Calculated results with some random noise added

ZnTe (F-43m), cobalt migration by the interstitial mechanism, zinc-blende, charge +1, unpaired electrons: 2 by approximate r2SCAN (remark: The search reached its limit of time before it had tried every likely hop, so a lower path is likelier than usual) → migration barrier (in all three dimensions) 0.29 eV
TiO2 (I41/amd), vacancy-mediated Sc diffusion, anatase, on Ti's site, paired with a vacancy of Ti, charge -5 by approximate HSE06 (remark: The guest and the vacancy have formal charges of one sign, so they may repel, and be kept together only by the definition) → rate-limiting migration barrier (within the (1 0 -1) plane) 2.59 eV
In2O3 (Ia-3), diffusing Cr interstitials, q = +3, bixbyite, unpaired electrons: 3 by approximate r2SCAN (remark: r2SCAN's barrier changed by -0.30 eV from the smaller supercell to the larger, so it may not be converged in the cell's size) → migration barrier (in all three dimensions) 2.27 eV
Al2O3 (C2/m), Hf(Al) diffusing via V(Al) carrying total charge -2, θ-phase by approximate r2SCAN → rate-limiting migration barrier (along [0 1 0]) 2.48 eV
ZrN (Fm-3m), interstitial B atom, rock-salt by approximate r2SCAN → migration energy (in all three dimensions) 3.06 eV
AlN (P63mc), Si interstitial with charge +4, wurtzite by approximate r2SCAN (remark: r2SCAN's barrier changed by +0.40 eV from the smaller supercell to the larger, so it may not be converged in the cell's size) → kinetic barrier to long-range diffusion (within the (0 0 1) plane) 2.59 eV
W (Im-3m), aluminum migration by the vacancy mechanism, bcc, on W's site, paired with a vacancy of W by approximate r2SCAN → migration barrier (in all three dimensions) 2.09 eV
Si3N4, +2 state of S(N) diffusing via V(N), β-phase by approximate HSE06 → rate-limiting migration barrier (in all three dimensions) 5.03 eV
LaAlO3 (R-3c), diffusing W interstitials, q = +2, rhombohedral, unpaired electrons: 2 by approximate HSE06 (remark: If the spin changes on the way, to 0 unpaired electrons, the barrier in r2SCAN could be as low as 1.05 eV, or lower if opposite spins part; If the spin changes on the way, to 0 unpaired electrons, the barrier in HSE06 could be as low as 1.02 eV, or lower if opposite spins part) → kinetic barrier to long-range diffusion (along [1 2 -1]) 1.53 eV
GeO2, mobile interstitial H in the +1 charge state, rutile by approximate r2SCAN → long-range migration barrier (along [0 0 1]) 0.91 eV
garnet Y3Al5O12, In_int, q = +1 by approximate HSE06 → activation energy for migration (in all three dimensions) 0.35 eV
WS2 (P63/mmc), Ca(i) carrying total charge +2, bulk 2H by approximate r2SCAN (remark: r2SCAN's barrier changed by -0.29 eV from the smaller supercell to the larger, so it may not be converged in the cell's size) → migration barrier (within the (0 0 1) plane) 1.66 eV
zinc-blende GaAs, N_As–V_As pair [+1] by approximate r2SCAN → migration barrier (in all three dimensions) 3.08 eV
monoclinic ZrO2, Li interstitial [+1] by approximate r2SCAN → migration energy (within the (1 0 0) plane) 1.35 eV
ZnO, F_O–V_O pair in charge state +1, wurtzite by approximate HSE06 → migration barrier (within the (0 0 1) plane) 2.5 eV
cubic BN, interstitially diffusing Pt in charge state 0 by approximate HSE06 → migration enthalpy (in all three dimensions) 3.76 eV
rock-salt TiC, Cu on the Ti site paired with a Ti vacancy by approximate r2SCAN (remark: The search reached its limit of time before it had tried every likely hop, so a lower path is likelier than usual; The C atoms round a vacancy of Ti can bond to each other in many ways, of which a search meets only some) → activation energy for migration (in all three dimensions) 4.63 eV
HfZrO4 (Pc), migration of interstitial beryllium, ordered ferroelectric, charge +2 by approximate r2SCAN → migration barrier (along [1 0 0]) 1.03 eV
AlAs, interstitial Ti atom in the +1 charge state, zinc-blende, unpaired electrons: 3 by approximate r2SCAN → migration barrier (in all three dimensions) 2.07 eV
GaN (P63mc), 0 state of Pt on interstitial sites, wurtzite by approximate r2SCAN → hopping barrier for long-range diffusion (within the (0 0 1) plane) 1.48 eV
Si (Fd-3m), diffusing Ca interstitials with charge +2, diamond-cubic by approximate r2SCAN → rate-limiting migration barrier (in all three dimensions) 1.89 eV
fluorite CaF2, -2 state of Zn_Ca with a neighbouring V_Ca by approximate r2SCAN → diffusion barrier (in all three dimensions) 1.89 eV
C, mobile interstitial Hf, q = 0, diamond-cubic by approximate r2SCAN → energy barrier for diffusion (excluding formation) (in all three dimensions) 3.27 eV
YOF (R-3m), In migration by the interstitial mechanism, rhombohedral, charge +1 by approximate r2SCAN → migration energy (within the (0 0 1) plane) 1.32 eV